Machine-learning estimates for materials that may not exist (not first-principles results)

I-42d AgGaSe2(101) on Fm-3m SrS(100)
functional: ML-r2SCAN+rVV10 with HSE06 band edges
valence band lineup (film measured from the substrate): 0.67 eV

P21/c Pb2O3(10-2) on R-3m Al4C3(0001)
functional: ML-r2SCAN+rVV10 with HSE06 band edges
valence band lineup (film measured from the substrate): -1.13 eV

BiPO4 (10-10) (P3_121)/LiB3O5 (210) (Pna2_1) heterostructure
functional: ML-r2SCAN+rVV10 with HSE06 band edges
valence band lineup (film measured from the substrate): 0.27 eV

Ag2ZnSnS4 (001) (I-42m)/BP (100) (F-43m) heterostructure, fit 2
functional: ML-r2SCAN+rVV10 with HSE06 band edges
valence band lineup (film measured from the substrate): -0.29 eV